Machine-learning estimates, not calculations

Fm-3m sodium bromide (100) deposited on I4/mmm barium orthoplumbate (001) by ML-r²SCAN+rVV10 -> interface separation energy 0.71 J/m2
R-3m GST124(0001) deposited on R-3m calcium uranate (01-12) by ML-r²SCAN+rVV10 -> interface separation energy 0.25 J/m2
Fm-3m NiSi2(110) on C2/c Ta6S(10-1) by ML-r²SCAN+rVV10 -> interface separation energy 3.13 J/m2
AgMg(110) in contact with dititanium nitride (111) by ML-r²SCAN+rVV10 (remark: this method has passed no lab check, and failed one on pairs that react) -> work of interfacial separation per unit area 2.14 J/m2
NiAl(110) on MoN(10−10) (δ-MoN structure) by ML-r²SCAN+rVV10 (remark: this method has passed no lab check, and failed one on pairs that react) -> work of interfacial separation per unit area 2.24 J/m2
R-3m HgIn(11-20) deposited on P6_3/mmc scandium oxysulfide (0001) by ML-r²SCAN+rVV10 (remark: this method failed a lab check: work of separation) -> interface separation energy 0.49 J/m2
Pm-3n W(111) on Fm-3m DyH2(111) by ML-r²SCAN+rVV10 -> interface separation energy 3.2 J/m2
P4/mmm platinum manganese (110) deposited on Pm-3m NdCd(110) by ML-r²SCAN+rVV10 -> interface separation energy 2.83 J/m2
R-3m KDyS2(10-14) deposited on Fm-3m magnesium stannide (110) by ML-r²SCAN+rVV10 -> interface separation energy 0.75 J/m2
Pm-3n Mo3Si(110) on C2/m Ni3Sn4(20-1) by ML-r²SCAN+rVV10 -> interface separation energy 3.66 J/m2
P4/mmm PdHg(101) deposited on P-3m1 tantalum hemicarbide (10-10) by ML-r²SCAN+rVV10 -> interface separation energy 3.94 J/m2
P6/mmm titanium diboride (10-12) deposited on P6_3mc aluminum nitride (10-10) by ML-r²SCAN+rVV10 (remark: this method failed a lab check: work of separation) -> interface separation energy 2.34 J/m2
P6_3/mmc yttrium fluorosulfide (0001) deposited on P-3m1 lanthanum oxide (0001) by ML-r²SCAN+rVV10 -> interface separation energy 1.34 J/m2
cobalt aluminide (110) in contact with YB-terminated yttrium diboride (11−21) by ML-r²SCAN+rVV10 (remark: this method has passed no lab check, and failed one on pairs that react) -> work of interfacial separation per unit area 3.39 J/m2
Cmcm nickel monoboride (010) deposited on Immm Nb3B4(101) by ML-r²SCAN+rVV10 -> interface separation energy 3.71 J/m2
C2/c BiVO4(11-1) on Cmcm TlI(010) by ML-r²SCAN+rVV10 -> interface separation energy 0.43 J/m2
P6322 Ni3N(10-11) on Fm-3m Xe(110) by ML-r²SCAN+rVV10 (remark: this method failed a lab check: work of separation) -> interface separation energy 0.34 J/m2
I-4 InPS4(100) deposited on P-3m1 lanthanum oxyselenide (0001) by ML-r²SCAN+rVV10 -> interface separation energy 0.34 J/m2
Fm-3m Co2FeAl(110) deposited on I-42d silver aluminum sulfide (103) by ML-r²SCAN+rVV10 (remark: this method failed a lab check: work of separation) -> interface separation energy 1.76 J/m2
Pm-3m yttrium hexaboride (111) deposited on P6_222 tantalum digermanide (0001) by ML-r²SCAN+rVV10 -> interface separation energy 2.43 J/m2
Pnma phosphorus pentoxide (100) deposited on Fd-3m silicon(100) by ML-r²SCAN+rVV10 -> interface separation energy 0.41 J/m2
gallium(010) in contact with ditantalum silicide (112) by ML-r²SCAN+rVV10 (remark: this method has passed no lab check, and failed one on pairs that react) -> work of interfacial separation per unit area 2.9 J/m2
R-3c aluminum fluoride (01-12) deposited on R-3c gallium oxide (10-11) by ML-r²SCAN+rVV10 -> interface separation energy 1.04 J/m2
Pm-3m SrTl(100) deposited on Fd-3m LaMg2(100) by ML-r²SCAN+rVV10 -> interface separation energy 1.93 J/m2
P6_3/mmc AuSn(10-10) deposited on Pnma calcium titanate (010) by ML-r²SCAN+rVV10 (remark: this method failed a lab check: work of separation) -> interface separation energy 0.64 J/m2
Pm-3n tungsten(111) deposited on P-3m1 zirconium ditelluride (0001) by ML-r²SCAN+rVV10 -> interface separation energy 2.23 J/m2
P4_2/mnm V8N(100) deposited on Pm-3m ruthenium aluminide (110) by ML-r²SCAN+rVV10 -> interface separation energy 6.08 J/m2
Fd-3m ScNi2(111) deposited on I4/mmm barium orthostannate (001) by ML-r²SCAN+rVV10 (remark: this method failed a lab check: work of separation) -> interface separation energy 1.79 J/m2
P6_3/mmc nickel antimonide (0001) deposited on R-3c Zr3O(10-11) by ML-r²SCAN+rVV10 -> interface separation energy 4.01 J/m2
I4/mmm molybdenum disilicide (110) deposited on Pbam Ru5Si3(110) by ML-r²SCAN+rVV10 -> interface separation energy 4.68 J/m2
Fm-3m NaBr(100) on Fd-3m ZnAl2O4(100) by ML-r²SCAN+rVV10 -> interface separation energy 0.87 J/m2
Pm-3m VTc(110) deposited on Fm-3m thorium(111) by ML-r²SCAN+rVV10 -> interface separation energy 3.68 J/m2